Surrogate-model predictions

triclinic HZO(001) [baddeleyite (001)] grown on magnesium sulfide (100) by ML-estimated r²SCAN+rVV10 -> work of separation 1.79 J/m²
iron(110) grown on calcium chloride (100) by ML-estimated r²SCAN+rVV10 (remark: this method failed a lab check: work of separation) -> work of separation 0.76 J/m²
TaNi$_2$(001) grown on ErMg(111) by ML-estimated r²SCAN+rVV10 -> work of separation 3.57 J/m²
silver(111) grown on ZrW$_2$(110) by ML-estimated r²SCAN+rVV10 -> work of separation 3.05 J/m²
nickel monosilicide (001) grown on platinum(111) by ML-estimated r²SCAN+rVV10 -> work of separation 4.18 J/m²
Y(0001) on BeAl2O4(100) (olivine structure) by ML-estimated r²SCAN+rVV10 (remark: this method failed a lab check: a work of adhesion's change between two substrates) -> work of separation 2.48 J/m²
P42/mnm TaO2(101) on P-3m1 HfSe2(0001) by ML-estimated r²SCAN+rVV10 (remark: this method failed a lab check: work of separation) -> work of separation 0.62 J/m²
YPd$_3$(100) grown on Gd$_3$BiO$_3$(100) by ML-estimated r²SCAN+rVV10 (remark: this method failed a lab check: work of separation) -> work of separation 2.26 J/m²